Machine-learning estimates, not calculations

the orthorhombic perovskite SrRuO$_3$(010)/bct In(001) interface was studied in ML-r2SCAN+rVV10, where its work per unit area to separate the interface into two free surfaces equals 1.4 J/m².

the cubic ZnAl$_2$O$_4$(100)/orthorhombic AgCuS(010) interface was studied in ML-r2SCAN+rVV10, where its work per unit area to separate the interface into two free surfaces equals 1.5 J/m².

Within ML-r2SCAN+rVV10, the cubic YMg(100)/scheelite-type CaWO$_4$(001) interface (remark: this method failed a lab check: work of separation) is found to have a work per unit area to separate the interface into two free surfaces of 3 J/m².

Within ML-r2SCAN+rVV10, Fm-3m TaN(100) on P4/mmm K2PdCl4(001) (remark: this method failed a lab check: work of separation) is found to have a work per unit area to separate the interface into two free surfaces of 1.1 J/m².

Within ML-r2SCAN+rVV10, the trigonal ZrTe$_2$(0001)/trigonal SnSe$_2$(0001) interface (remark: this method failed a lab check: work of separation) is found to have a work per unit area to separate the interface into two free surfaces of 0.3 J/m².

P4/mbm RbAlF4(100) on F-43m SiC(111)B was studied in ML-r2SCAN+rVV10, where its work per unit area to separate the interface into two free surfaces equals 1.1 J/m².

the face-centered cubic Rh(100)/tetragonal PbTiO$_3$(210) interface was studied in ML-r2SCAN+rVV10 (remark: this method failed a lab check: work of separation), where its work per unit area to separate the interface into two free surfaces equals 1.9 J/m².

the α-Al(111)/orthorhombic LaRh(010) interface was studied in ML-r2SCAN+rVV10, where its work per unit area to separate the interface into two free surfaces equals 2 J/m².

Within ML-r2SCAN+rVV10, the cubic PtAl(111)/body-centered cubic Na(111) interface is found to have a work per unit area to separate the interface into two free surfaces of 1.7 J/m².

P63/mcm Sc5Si3(10-10) on Fm-3m PbSe(111) was studied in ML-r2SCAN+rVV10 (remark: this method failed a lab check: work of separation), where its work per unit area to separate the interface into two free surfaces equals 2.2 J/m².

the orthorhombic Fe$_3$C(010)/orthorhombic Ca$_2$SiO$_4$(100) interface was studied in ML-r2SCAN+rVV10 (remark: this method failed a lab check: work of separation), where its work per unit area to separate the interface into two free surfaces equals 1 J/m².

Within ML-r2SCAN+rVV10, Pnma Sb2S3(100) on Pnma GdScO3(100) is found to have a work per unit area to separate the interface into two free surfaces of 0.7 J/m².

Within ML-r2SCAN+rVV10, a film of Mg(0001) on Sn-terminated 211 MAX-structured Ti$_2$SnC(0001) (remark: this method has passed no lab check, and failed one on pairs that react) is found to have a reversible work per unit area to separate the interface into two free surfaces of 1.6 J/m².

a film of TiN(001) on VSi-terminated A15-structured V$_3$Si(001) was studied in ML-r2SCAN+rVV10 (remark: this method has passed no lab check, and failed one on pairs that react), where its reversible work per unit area to separate the interface into two free surfaces equals 2.6 J/m².

Within ML-r2SCAN+rVV10, the orthorhombic FeB(001)/cubic SrTiO$_3$(110) interface (remark: this method failed a lab check: work of separation) is found to have a work per unit area to separate the interface into two free surfaces of 1.8 J/m².

Within ML-r2SCAN+rVV10, Pm-3m ScPt3(100) on Pmn21 Te2SO7(010) (remark: this method failed a lab check: work of separation) is found to have a work per unit area to separate the interface into two free surfaces of 0.7 J/m².

Within ML-r2SCAN+rVV10, the cubic TiIr$_3$(110)/α-Li$_3$N(10$\bar{1}$0) interface (remark: this method failed a lab check: work of separation) is found to have a work per unit area to separate the interface into two free surfaces of 2.7 J/m².

Within ML-r2SCAN+rVV10, the fcc Cu(110)/hexagonal CrSi$_2$(10$\bar{1}$0) interface (remark: this method failed a lab check: work of separation) is found to have a work per unit area to separate the interface into two free surfaces of 3.7 J/m².

the trigonal PtSe$_2$(0001)/α-Bi$_2$Ti$_4$O$_{11}$(20$\bar{1}$) interface was studied in ML-r2SCAN+rVV10 (remark: this method failed a lab check: work of separation), where its work per unit area to separate the interface into two free surfaces equals 0.3 J/m².

Within ML-r2SCAN+rVV10, the rutile-type RuO$_2$(100)/face-centered cubic Ag(100) interface is found to have a work per unit area to separate the interface into two free surfaces of 1.3 J/m².

a film of TiAl(101) on BN(110) (zinc blende type) was studied in ML-r2SCAN+rVV10 (remark: this method failed its lab check), where its reversible work per unit area to separate the interface into two free surfaces equals 2.3 J/m².

the orthorhombic YAlO$_3$(100)/cubic BeSe(110) interface was studied in ML-r2SCAN+rVV10, where its work per unit area to separate the interface into two free surfaces equals 1.9 J/m².

the hexagonal MnSb(10$\bar{1}$0)/orthorhombic YCuS$_2$(100) interface was studied in ML-r2SCAN+rVV10 (remark: this method failed a lab check: work of separation), where its work per unit area to separate the interface into two free surfaces equals 0.6 J/m².

the tetragonal NbAs(103)/FeB-type ZrGe(001) interface was studied in ML-r2SCAN+rVV10, where its work per unit area to separate the interface into two free surfaces equals 1.9 J/m².

R-3m LiPb(11-20) on R-3m PdCoO2(01-12) was studied in ML-r2SCAN+rVV10, where its work per unit area to separate the interface into two free surfaces equals 2 J/m².

Within ML-r2SCAN+rVV10, the ilmenite-type CaSnO$_3$(10$\bar{1}$4)/hexagonal CaP(10$\bar{1}$0) interface is found to have a work per unit area to separate the interface into two free surfaces of 1.3 J/m².

Within ML-r2SCAN+rVV10, the orthorhombic LiC(112)/monoclinic NdSe$_2$(100) interface is found to have a work per unit area to separate the interface into two free surfaces of 0.6 J/m².

Fddd TiGe2(111) on Fm-3m ScAs(100) was studied in ML-r2SCAN+rVV10, where its work per unit area to separate the interface into two free surfaces equals 0.9 J/m².

the cubic Ta$_3$Al$_2$C(110)/α-GaF$_3$(10$\bar{1}$4) interface was studied in ML-r2SCAN+rVV10 (remark: this method failed a lab check: work of separation), where its work per unit area to separate the interface into two free surfaces equals 2.3 J/m².

Within ML-r2SCAN+rVV10, the face-centered cubic Ni(100)/columbite-type MgNb$_2$O$_6$(010) interface (remark: this method failed a lab check: work of separation) is found to have a work per unit area to separate the interface into two free surfaces of 1.8 J/m².

P63/mmc PtSb(10-10) on I41/a SrZnF4(001) was studied in ML-r2SCAN+rVV10 (remark: this method failed a lab check: work of separation), where its work per unit area to separate the interface into two free surfaces equals 0.3 J/m².

Within ML-r2SCAN+rVV10, Pm-3m YbHg(100) on Pa-3 MgTe2(100) (remark: this method failed a lab check: work of separation) is found to have a work per unit area to separate the interface into two free surfaces of 2.7 J/m².